Formula, Symmetry, Case, Method, Remark, Result
tetragonal Ca2Rb3F7, I4/mmm, -, ML-r2SCAN, -, hole mass 11.3 m_e
Mo3Ge/AlGaN2(10-10), -, -, ML-r2SCAN, -, interface energy 2.10 J/m²
P63/mmc Zr2InN(0001)/I4/mmm Ba2ZrO4(001) interface, -, -, ML-r²SCAN+rVV10 with HSE06 band edges, this method failed a lab check, electron barrier 0.25 eV
BaMnO3, P-6m2, (11-20) surface, ML-r²SCAN+rVV10, -, ionization potential 5.43 eV
GeMo2N4, I-4m2, (112) surface, ML-r2SCAN, -, surface energy 1.63 J/m2
trigonal GaAsH7C2I3, P3m1, temperature: 300, ML-r2SCAN, -, mean lattice thermal conductivity with one isotope of each element at 300 K by the Boltzmann equation in r2SCAN 1.45 W/(m K)
rhombohedral HfNiO3, R-3, antisite nickel on the hafnium sublattice (NiHf), ML-HSE06, further charges may be stable, transition level above valence band (0/-1) 1.24 eV
ZrSiSe/ML BiOBr junction, -, -, ML-r²SCAN+rVV10 with HSE06 band edges, this method failed a lab check, electron barrier 0.06 eV
melt-quenched amorphous Co58Zr18Ga17Mo7, -, -, ML-r2SCAN, a learned potential made the glass, formation energy -0.08 eV/atom
Zn12TmZrTi4O7N11, Pc, -, ML-HSE06, 4f levels left out, predicted band gap 3.24 eV
NiIr3, Pm-3m, -, ML-r2SCAN, -, bulk modulus 327 GPa
glassy Ge40Te32S28, -, -, ML-r²SCAN+rVV10, a learned potential made the glass, density 4.47 g/cm³
hexagonal SnAgY3S7, P63, -, ML-HSE06, -, predicted band gap 2.66 eV
amorphous La46Zr31Nb23 oxide, -, -, ML-r2SCAN, a learned potential made the glass, static dielectric constant 23.9
Ca2N/diamond(111), -, -, ML-r²SCAN with HSE06 band edges, this method failed a lab check, electron barrier 3.99 eV
GaAsSb (Sb fraction 0.4375)/InAlP (In fraction 0.9375) heterojunction (substrate: Al0.125Ga0.875P(110)), -, -, ML-HSE06+SOC, this method failed a lab check, hole barrier from the first layer into the second 0.93 eV
tetragonal Cu2La2GeSiAs2, P-4m2, -, ML-r2SCAN, -, plasma frequency 3.85 eV
Pnnm FeAs2(010)/Pnma YScO3(100), -, -, ML-r²SCAN+rVV10 with HSE06 band edges, -, valence offset (film less substrate) 2.61 eV
monoclinic WNb2La2SrO12, C2/c, -, ML-r2SCAN, -, predicted band gap 4.24 eV
cubic Pt2Ge, Fm-3m, (100)-oriented surface, ML-r2SCAN, -, work function 5.08 eV
IrInSn3, Pmma, -, ML-r2SCAN, -, shear modulus 34.0 GPa
orthorhombic Co4ThPr, Pmmm, -, ML-r2SCAN, -, bulk modulus 97 GPa
Fm-3m ThO2(111) on I222 Ag2BaSnS4(100), -, -, ML-r²SCAN+rVV10, this method failed a lab check, work of separation 0.50 J/m²
CuZn(110) on Pt2Si(101) (ThH2 structure), -, -, ML-r²SCAN+rVV10, this method failed a lab check, work of separation 2.73 J/m²